These notes report only estimates from a machine-learned model of what the named methods would give, not calculations or measurements. Some random noise has been added.

Surrogate r2SCAN meta-GGA puts the bulk-to-interface segregation energy for one antimony atom in place of a host Si atom at the NiSb/Si(100) interface (remark: an idealized interface) at -0.7 eV.
The value we adopt for the surrogate HSE06 hybrid DFT binding energy (positive if they attract) (between neutral defects) of the V_O–Sᵢ center in cuprite (Cu₂O) is 3.51 eV.
The surrogate r2SCAN+rVV10 result for the work of adhesion (energy per area to part the interface into relaxed surfaces, leaving the impurity where the energy is lower) of Al<sub>3</sub>Sc(111) on IrO<sub>2</sub>(100) with 10.6 nitrogen atoms per square nanometre between them (remark: this method has passed no lab check, and failed one on pairs that react) is 4.6 J/m2.
According to surrogate r2SCAN meta-GGA, the relaxed adhesion energy (work per area to split the interface, minimized over which surface keeps the impurity) for an overlayer of Co(0001) on Ti-terminated Ti<sub>5</sub>Si<sub>3</sub>(0001) with sulfur at a dose of 4.2e14 cm^-2 at the buried interface (remark: not checked against measurements) equals 2.5 J/m2.
The surrogate r2SCAN meta-GGA functional places the work of separation for BaO-terminated BaTiO<sub>3</sub>(001) covered first with a sheet density of 3.8e14 titanium atoms per cm² and then with Pd(001) (remark: not checked against measurements) at about 1.3 J/m2.
If surrogate r2SCAN+rVV10 is used for a film of Rh(111) on Ti-terminated Ti<sub>3</sub>SiC<sub>2</sub>(0001) with nitrogen at a coverage of 0.22 ML at the interface (remark: this method has passed no lab check, and failed one on pairs that react), the resulting relaxed adhesion energy (work per area to split the interface, minimized over which surface keeps the impurity) is 4.5 J/m2.
Estimated binding energy (positive if bound) for neutral defects for a vacancy of O next to interstitial Hf in ZrSiO4 (I41/amd) (surrogate HSE06 hybrid DFT): 2.8 eV.
Within surrogate r2SCAN meta-GGA, the relaxed work of separation (impurity left on the energetically preferred surface) for an interface holding 8.7 oxygen atoms per square nanometre between Pb(001) and LaB<sub>6</sub>(111) (remark: not checked against measurements) comes to 0.1 J/m2.
We report the surrogate r2SCAN+rVV10 relaxed separation work (lower of the values for leaving the impurity on the film or on the substrate) for a layer of Ir(001) on a substrate of Pd<sub>2</sub>Si(10-11) with 6.3e14 magnesium atoms per square centimetre sandwiched between them (remark: this method has passed no lab check, and failed one on pairs that react) as about 3.3 J/m2.
Surrogate HSE06 hybrid DFT | Bi<sub>Si</sub>–Mn<sub>Si</sub> in diamond cubic silicon (Fd-3m) | binding energy (positive if they attract) (between neutral defects) | 1.9 eV
In this work, the binding energy of the complex (> 0 is attractive) for neutral pair from neutral constituents for a pair made of a substitutional hafnium impurity at the germanium site and a silver interstitial defect in zinc-blende Si$_{0.5}$Ge$_{0.5}$ (No. 216, modeled as an ordered alloy) at the surrogate HSE06 hybrid DFT level is 2.2 eV.
In this work, the work of separation (relaxed separated slabs minus the joined interface, per unit area, with the impurity on its preferred side) for an overlayer of Pd(111) on MoO<sub>2</sub>(100) with 0.62 ML of sulfur at the buried interface (remark: this method has passed no lab check, and failed one on pairs that react) at the surrogate r2SCAN+rVV10 level is 1.1 J/m2.
Property: pair binding energy (positive if bound) for neutral pair from neutral constituents; system: C on Ge's site next to Co on Si's site in zinc-blende SiGe (F-43m, an ordered alloy); surrogate HSE06 hybrid DFT value: 0.4 eV.
The surrogate HSE06 hybrid DFT result for the pair binding energy (neutral charge states, negative if unbound) of one antimony atom in place of a host W atom with an added cobalt atom on top of the layer as its nearest neighbour in monolayer WSe<sub>2</sub> is about 2.6 eV.
In the case of amorphous Si<sub>0.9</sub>Ge<sub>0.1</sub>O<sub>2</sub> on Si(100) with the chromium interstitial at the interface (remark: an idealized interface; a learned potential made the glass), the segregation energy per atom (most stable interface position minus a position inside the semiconductor) from surrogate r2SCAN meta-GGA is about -0.4 eV.
